Estimated by a model fitted to DFT

{"compound": "alpha-Al2O3", "system": "La_Al substitution next to strontium replacing an aluminum atom", "method": "surrogate HSE06", "remark": "shallow levels aren't counted", "transition level above valence band (+1/0) [eV]": 0.92}
{"compound": "hexagonal GaN", "system": "As_N-Y_Ga pair", "method": "estimated HSE06", "remark": "shallow levels aren't counted", "ε(+1/0) above the valence band maximum [eV]": 0.62}
{"compound": "Hf0.5Zr0.5O2 in hafnia's polar orthorhombic form, with Hf and Zr in alternate (001) planes", "system": "single Hf atom replacing Zr and the Te-on-O substitution side by side", "method": "estimated HSE06", "remark": "shallow levels aren't counted", "-3/-4 thermodynamic level (from VBM) [eV]": 5.53}
{"compound": "BN", "space_group": "F-43m", "system": "K_B-Y_B complex", "method": "surrogate HSE06", "remark": "shallow levels aren't counted", "transition level above valence band (+2/+1) [eV]": 0.36}